Neural-network predictions (not simulated directly)

At the ML-DFT (r2SCAN) level, Li3Nb2NiRu2O12 (space group Cm) shows an electronic part of the relative permittivity (ε<sub>el</sub>) of 8.7.